Estimated by a model fitted to DFT

Compound & Space group & Case & Theory & Remark & Transition level ε(+1/0) measured from the VBM [eV] \\
\hline
4H-SiC & P63mc & B on C's site next to W on C's site & estimated HSE06 hybrid DFT & shallow levels aren't counted & 2.23 \\